crystal; space group; method; remark; result
In0.0625Al0.9375N/Cd0.0625Zn0.9375O on ZnO(0001); -; ML-HSE06 + SOC; this method failed a lab check; ΔE_v (first layer relative to the second layer) -0.50 eV
amorphous Ta38Al33La29 oxide; -; an ML model of a learned potential; -; mass density ρ_m 6.09 g/cm3
Cl3 Cs1 Gd2 I4; P-1; ML-HSE06 hybrid DFT; -; high-frequency dielectric constant ε_∞ 3.35
Pt2 S2 Si1; Pbcn; ML-r2SCAN and r2SCAN+rVV10; -; total (electronic + ionic) dielectric constant 16.8